Estimates, from a fitted model

ML-estimated optical dielectric constant:
Te0.96Se0.04S2: 9
V4SnS8: 13
Fe2.79Ga0.04O4: 6.7
Al0.41In0.05Zn0.0108Ga0.5292N: 4.7
YSn2PS6: 7.1
calcium neodymium chloride (Ca3NdCl9): 3.1
terbium indium selenide (TbInSe3): 7.7
Ge0.8Si0.2O2: 2.8
Ge2In2Te5: 19
Co2Se3: 21
strontium beryllium sulfide (Sr3BeS4): 4.5
Pb0.34Si0.66Se: 10
Ge0.51Sn0.49O2 (P42/mnm): 4.0
Ta2CdO6: 4.8
cesium lithium oxide (Cs0.08Li1.92O): 2.7
DyH3 (R-3): 7.0
BaI2F12: 2.4
Eu2W2O9: 4.3
Ge0.6Pt0.4P3: 15
lutetium cadmium oxide (Lu2CdO4): 3.8
Ce3TaS7: 7.7
La4Ti(SeO)4: 6.9
LuBiTeSe2: 14
cerium iron cobalt oxide (Ce2FeCoO6): 6.0
tantalum mercury sulfide (Ta2HgS5) (Cmcm): 12
Sb2S0.15Se2.85 (Pnma): 15
cesium rubidium oxide (Cs0.25Rb0.75O1.87): 2.5
Sr(NiN)2: 7.9
Sm2Hf2O7 (Fd-3m): 4.2
MgZn10Te5Se6: 6.4
KI0.06Br0.94: 2.4